Output of a DFT surrogate for known or invented materials:

We ran ML-r2SCAN on a Tc<sub>3</sub>Cu gate electrode on a-SiO<sub>2</sub> (remark: a learned potential made the glass) and found that its unrelaxed work of adhesion is 0.9 J/m². We ran ML-r2SCAN on a Zr<sub>3</sub>Ti gate electrode on a-Al<sub>2</sub>O<sub>3</sub>, with 2 interfacial O atoms per nm² (remark: a learned potential made the glass) and found that its unrelaxed work of adhesion is 3.4 J/m². When an Al<sub>3</sub>V gate electrode on a-Al<sub>2</sub>O<sub>3</sub> is calculated with ML-r2SCAN (remark: a learned potential made the glass), the unrelaxed work of adhesion is 1.4 J/m². We ran ML-r2SCAN on a largely disordered AuPd gate electrode on a-Al<sub>2</sub>O<sub>3</sub>, with 4.5 interfacial O atoms per nm² (remark: a learned potential made the glass) and found that its unrelaxed work of adhesion is 1.9 J/m². When a crystalline Ta<sub>3</sub>Mo gate electrode on a-ZrO<sub>2</sub>, with 7 interfacial O atoms per nm² is calculated with ML-r2SCAN (remark: a learned potential made the glass), the unrelaxed work of adhesion is 3.0 J/m². When a Bi<sub>3</sub>Fe gate electrode on a-HfO<sub>2</sub>, with 2 interfacial O atoms per nm² is calculated with ML-r2SCAN (remark: a learned potential made the glass), the unrelaxed work of adhesion is 1.1 J/m². When largely disordered ReTl on amorphous ZrO2 with 7 O/nm² between them is calculated with ML-r2SCAN (remark: a learned potential made the glass), the unrelaxed work of adhesion is 1.9 J/m². We ran ML-r2SCAN on ZrBa on amorphous ZrO2 (remark: a learned potential made the glass) and found that its unrelaxed work of adhesion is 2.8 J/m². We ran ML-r2SCAN on Sn3Pt on amorphous SiO2 (remark: a learned potential made the glass) and found that its unrelaxed work of adhesion is 0.0 J/m². We ran ML-r2SCAN on a crystalline MoTiC<sub>2</sub> gate electrode on a-HfSiO<sub>4</sub>, with 7 interfacial O atoms per nm² (remark: a learned potential made the glass) and found that its unrelaxed work of adhesion is 1.6 J/m². When a crystalline TaAlC<sub>2</sub> gate electrode on a-Al<sub>2</sub>O<sub>3</sub> is calculated with ML-r2SCAN (remark: a learned potential made the glass), the unrelaxed work of adhesion is 1.7 J/m². When crystalline Zr3ScN4 on amorphous HfO2 with 4.5 O/nm² between them is calculated with ML-r2SCAN (remark: a learned potential made the glass), the unrelaxed work of adhesion is 4.9 J/m².